2L-Hf₅P₂S₄ / ML-r2SCAN+rVV10 (remark: this method failed a lab check) / separation energy per unit area: 0.386 J/m2
CaLiBS₃ (Pnma, no. 62) / ML-DFT-r2SCAN / bulk modulus K: 40.0 GPa
Nb₂TiZrTh₂Y₂Sb₄ (P4mm, no. 99) / ML-r2SCAN, quasi-harmonic to first order / average linear CTE at 300 K (r2SCAN): 8.5 10⁻⁶/K
SmLa₂SbO₆ (P2₁/c, no. 14) / ML-DFT-r2SCAN / ε(0): 33.2
amorphous Ga₀.₁₇Ge₀.₂₈Si₀.₀₄Se₀.₅₁ / ML-DFT-HSE06 (remark: a learned potential made the glass) / predicted electronic band gap ignoring tail states: 2.05 eV
Ti₇Zr₄SiO₂₀ (P2₁, no. 4) / ML-DFT-HSE06 / predicted band gap: 1.81 eV
Mg2VO4 (R3), at 300 K / ML-r2SCAN+U / κ_L (isotopically pure): 9.6 W/(m K)
Sb(0001)/1L-GaTe contact / ML-r2SCAN+rVV10 with HSE06 band edges (remark: this method failed a lab check) / n-type Schottky barrier: 0.53 eV
amorphous Al52H48 oxide / ML-DFT-r2SCAN (remark: a learned potential made the glass) / ε_s: 6.98
SrGeO3/Sr0.5Pb0.5Hf0.25Ti0.75O3 on NaNbO3(001) / an ML model of a dielectric-dependent hybrid + spin-orbit coupling (remark: this method failed a lab check) / valence band lineup (SrGeO₃ measured from Sr₀.₅Pb₀.₅Hf₀.₂₅Ti₀.₇₅O₃): -1.07 eV
amorphous Al₀.₆₆Mg₀.₂₈Ti₀.₀₆O₁.₃₉ / an ML model of a learned potential / dens.: 2.93 g/cc
Ga₆Co₄Ti (I-42m, no. 121) / ML-DFT-r2SCAN / predicted band gap: 0.00 eV
Ga₁₅In₅As₁₆P₄(11-1) surface (C2, no. 5), from the bulk band edges / ML-DFT-HSE06 / ionisation energy: 5.28 eV
Sc (scandium) (P6₃/mmc, no. 194), single palladium impurity atom / ML-DFT-r2SCAN / enthalpy of dissolution of the solute from its elemental form: -1.13 eV
BaSrYSbO6 (F-43m) / ML-DFT-r2SCAN / E_f: -2.92 eV/atom
SnCu₂Mg₂Ge (P-4m2, no. 115), V_Sn migration, path: the easiest / ML-r2SCAN on a learned potential's paths / activation energy for migration: 1.19 eV